Ga1 Si1 Sr2 (Amm2, No. 38)
functional: ML-r2SCAN
density: 3.84 g/cm³

F6 Ni1 Pt1(0001) (R$\bar{3}$, No. 148), from the bulk band edges
functional: ML-r²SCAN+U
electron affinity: 7.22 eV

Cd2 H2 O6 S1 (C2/c, No. 15), C$_{\mathrm{O}}$ center, defect formation energy minimized over growth conditions
functional: ML-r²SCAN with HSE06 band edges
remark: further charges may be stable
formation energy with Fermi level at valence band top (charge -1): 8.87 eV

CrGePaO6 (P42nm)
functional: ML-r²SCAN+U
magnetisation: 0.012 T